gallium(III) arsenate(011) slab (P2/c), from the bulk band edges
functional: ML-r²SCAN
electron affinity χ: 5.95 eV

FeTaO₄(110) slab (I4₁md), from the bulk band edges
functional: ML-HSE06
electron affinity χ: 5.11 eV

BOYS(112̄0) slab (R3̄), from the bulk band edges
functional: ML-r²SCAN
electron affinity χ: -0.91 eV

Ge₅SSe₄(100) slab (I4), from the bulk band edges
functional: ML-r²SCAN+rVV10
electron affinity χ: 3.88 eV